Ca3In3SnSb2 [P-62m] | ML-r2SCAN+rVV10 | E_f: -0.65 eV per atom
Y₃Ga₉Ni₂ [Immm, #71] | ML-DFT-r2SCAN | free-carrier plasma frequency: 3.57 eV
Sr3LiHf3UPbS13 [Imma, #74], S on the U site, in the growth that favours it most | ML-r2SCAN+rVV10 with HSE06 band edges (remark: further charges may be stable) | defect formation energy at mid-gap: 1.79 eV
Sc₃₇Bi₁₅O₂₇ [P4/n, #85] | ML-r2SCAN+rVV10 | shear elastic modulus: 53 GPa
niobium trialuminide/F-terminated diamond (110) interface | ML-r2SCAN with HSE06 band edges (remark: this method failed a lab check) | electron Schottky barrier: 1.14 eV
Zr₆Sc₆Sn₂Sb₇As₃ [R3̄, #148] | ML-DFT-r2SCAN | free-carrier plasma frequency: 2.54 eV
K₃NaZn₆O₈ [C2/c, #15] | ML-DFT-r2SCAN | E_f: -1.59 eV per atom
a-Se₀.₅₇Ga₀.₂₉S₀.₁₄ | ML-DFT-r2SCAN (remark: a learned potential made the glass) | static relative permittivity: 11.0
bilayer Al2Si4S11 | ML-r2SCAN+rVV10 (remark: this method failed a lab check) | reversible work of separation per unit interface area: 0.229 J m⁻²
C14H12N4O5 [P-1] | ML-r2SCAN+rVV10 | bulk modulus: 15.2 GPa
K₄MgCl₆(112̄3) slab [R3̄c, #167] | ML-DFT-r2SCAN | surface formation energy: 0.24 J m⁻²
InAs0.8125P0.1875/AlAs0.125Sb0.875 on InAs0.875P0.125(001) | ML-HSE06 with spin–orbit coupling (remark: this method failed a lab check) | band offset VBM(first layer) − VBM(second layer): -0.23 eV
Hg dissolved in Pt at 550 K | ML-DFT-r2SCAN | segregation free energy at grain boundaries (ΔF_seg): -0.35 eV
orthorhombic InVO₄, As incorporated on the O sublattice (As_O) | ML-r2SCAN with HSE06 band edges (remark: further charges may be stable) | transition level ε(1+/0) measured from the VBM: 2.59 eV
TaMnCo₄N₃ [P2₁, #4] | ML-r2SCAN, quasi-harmonic to first order | r²SCAN orientation-averaged coefficient of linear thermal expansion at 300 K: 8.7 ppm/K
W(110) on ZnTiO3(0001) (ilmenite structure) | ML-r2SCAN+rVV10 (remark: this method failed a lab check) | interfacial cleavage energy: 1.56 J m⁻²
bcc Ru, aluminum dissolved at low concentration | ML-DFT-r2SCAN | solution energy E_sol (elemental solute reference): -1.14 eV
Na₂MgO₂ [I4/mmm, #139], neutral O vacancy defect (Vac_O), O-rich | ML-DFT-r2SCAN | formation enthalpy: 5.62 eV
CaPt3Si2 [C2/m], (110) surface | ML-DFT-r2SCAN | surface formation energy: 1.28 J m⁻²
AgIr [P6̄m2, #187] | ML-DFT-r2SCAN | free-carrier plasma frequency: 6.68 eV
Ca₃In₂As₄ [C2/c, #15] | ML-r2SCAN+rVV10 | shear elastic modulus: 27.1 GPa
Al₂In₂H₄I₅N [Cmm2, #35], 300 K | ML-DFT-r2SCAN | lattice contribution to thermal conductivity in the isotopically pure limit: 0.91 W/(m K)
gallium arsenide/aluminum antimonide heterostructure (substrate: InP(001)) | ML-HSE06 with spin–orbit coupling (remark: this method failed a lab check) | band offset VBM(first layer) − VBM(second layer): -0.25 eV
RbK₃As₂O₅(0 1 0) slab [Cm, #8], from the bulk band edges | ML-DFT-r2SCAN | valence band maximum below the vacuum level: 3.90 eV